Properties predicted by machine learning (not simulated directly).

## InxGa1−xAs (x = 0.4375)/In0.4375Ga0.5625As0.125Sb0.875 heterostructure, strained to In0.25Al0.75As (001)
ML-HSE06 + SOC results
remark: this method failed a lab check
CBO (In0.4375Ga0.5625As0.125Sb0.875 − In0.4375Ga0.5625As): 0.42 eV

## Al0.1875Ga0.8125As/Al0.625Ga0.375As on InP(001)
ML-HSE06 + SOC results
remark: this method failed a lab check
CBO (Al0.625Ga0.375As − Al0.1875Ga0.8125As): 0.35 eV